Estimated by a model fitted to DFT

Task: estimate the ML-r2SCAN+rVV10 result for the P4/mmm NbIr (110)/P6$_3$/mmc Zr$_3$Al$_3$C$_5$ (0001) interface.
Answer: W$_{sep}$ 3.88 J/m2

Task: estimate the ML-r2SCAN+rVV10 result for the Pm$\bar{3}$m TbHg (111)/Fd$\bar{3}$m Si (100) interface (remark: this method failed a lab check: work of separation).
Answer: W$_{sep}$ 2.74 J/m2